Formula  Space group  Theory  Remark  Highest zone-center phonon frequency [cm-1]
VSTe4  P2_1/c  ML-r²SCAN+U  without LO-TO splitting  327
ordered PdIn0.5Al0.5  P2_1  ML-r2SCAN  without LO-TO splitting  296
WGa5La3O14  C2  ML-r2SCAN  without LO-TO splitting  778
Ga2As2P2O9  P31m  ML-r²SCAN+U  without LO-TO splitting  1141
Ta2ZnS4  Imm2  ML-r2SCAN  without LO-TO splitting  417
SnMgTeO6  P312  ML-r2SCAN  without LO-TO splitting  708
MnNi2CuNa4F12  Cc  ML-r²SCANh  without LO-TO splitting  532
UCa3N4  Fmm2  ML-r2SCAN  without LO-TO splitting  657
Al2CS  Pm  ML-r2SCAN  without LO-TO splitting  756
LaSr2B2NO5  Pnma  ML-LDA  without LO-TO splitting  1415
Cs2Cd3SnSe6  C2/c  ML-r²SCAN+rVV10  without LO-TO splitting  251
scheelite-type TaNdO4  -  ML-r²SCAN0  without LO-TO splitting  852
AgCsCl2  P4/nmm  ML-r²SCAN+rVV10  without LO-TO splitting  226
ReV2YLaSbO12  Cc  ML-r²SCAN+U  without LO-TO splitting  838
Ge2Si3O10  Cmm2  ML-r2SCAN  without LO-TO splitting  968
In3AuPd2Mo3Li2  Imm2  ML-HSEsol  without LO-TO splitting  390